SrSn$_{0.75}$Ge$_{0.25}$O$_3$–Sr$_{0.5}$Pb$_{0.5}$Sn$_{0.75}$Ge$_{0.25}$O$_3$ heterointerface, strained to PbGeO$_3$ (001); an ML model of a dielectric-dependent hybrid+SOC (remark: this method failed a lab check); E$_v$(first layer) - E$_v$(second layer) -1.15 eV